Properties predicted by machine learning for real and hypothetical materials

When the CaSnO3/K0.5Ag0.5Nb0.75Sb0.25O3 heterojunction, strained to SmScO3 (001) is calculated with an ML model of a dielectric-dependent hybrid + SOC (remark: this method failed a lab check), the hole barrier from the first layer into the second is -0.86 eV.